## Dy2Hf2O7 (Fd-3m)
ML-r²SCAN results
mh: 1.34 m_0

## AlO6ScTe (P4_2nm)
ML-r²SCAN results
mh: 1.67 m_0

## Cd6MoWO12 (P21/c)
ML-r²SCAN results
mh: 4.0 m_0

## Cs2F6InTl (Fm-3m)
ML-r²SCAN results
mh: 1.09 m_0

## BrCl3Cs2Pt (Amm2)
ML-r2SCAN+rVV10 results
mh: 9.4 m_0

## MgNiF4 (C2/c)
ML-r2SCAN+U results
mh: 13.3 m_0

## Ca11N10Sn2 (Cm)
ML-r²SCAN results
mh: 3.8 m_0

## KMgI3·2H2O (P21/c)
ML-r²SCAN results
mh: 2.65 m_0

## C8H18Cu3Ge12O6S2 (P-1)
ML-r2SCAN+rVV10 results
mh: 6.4 m_0

## Ca2CdSb2 (Pnma)
ML-r2SCAN+rVV10 results
mh: 0.33 m_0

## CF7N (R3m)
ML-r2SCAN+rVV10 results
mh: 18.5 m_0

## F6HgPb2 (Cmce)
ML-r²SCAN results
mh: 4.2 m_0

## ScAlSiO5 (Pna21)
ML-r²SCAN results
mh: 4.8 m_0

## FIOPb2 (Cmme)
ML-r²SCAN results
mh: 1.05 m_0

## Cs3Tm3Cd2HgTe9 (P-42m)
ML-r2SCAN+rVV10 results
mh: 0.63 m_0

## BaH7Nb (P2_1)
ML-r²SCAN results
mh: 1.32 m_0

## Ba8BiFe2O16Ru (Cmmm)
ML-r2SCAN+U results
mh: 4.6 m_0

## CsMgSb (P4/nmm)
ML-r2SCAN+rVV10 results
mh: 0.68 m_0

## Eu3Cd3Sn3I14 (P3)
ML-r²SCAN results
mh: 28.1 m_0

## Cd8O24TiZr7 (P2_1)
ML-r²SCAN results
mh: 4.2 m_0

## Ca15Mn2Ni3Sb10O45 (Pm)
ML-r2SCAN+U results
mh: 10.8 m_0

## Mg4Ag2SnSb6Te2Se14 (P-1)
ML-r2SCAN+rVV10 results
mh: 0.53 m_0

## Fr9LiO30Si2V10 (P2_1)
ML-r2SCAN+U results
mh: 27.4 m_0

## CsHoK2O8P2 (P-3m1)
ML-r²SCAN results
mh: 5.2 m_0

## alumotantite (AlO4Ta)
ML-r²SCAN results
mh: 2.21 m_0

## meyerhofferite (CaB3O3(OH)5·H2O)
ML-r2SCAN+rVV10 results
mh: 12.8 m_0

## C15H12Cl2Br2O3 (Cc)
ML-r2SCAN+rVV10 results
mh: 10.1 m_0

## Ca2MgO3 (Immm)
ML-r²SCAN results
mh: 1.47 m_0

## Cl5CsI2 (P2_1)
ML-r2SCAN+rVV10 results
mh: 3.5 m_0

## K2Nb6O18Ti (P-3m1)
ML-r²SCAN results
mh: 4.7 m_0

## CsLuO5RbTa (P4/nmm)
ML-r²SCAN results
mh: 1.93 m_0

## RbMnBr3Cl (P1)
ML-r2SCAN+U+rVV10 results
mh: 2.30 m_0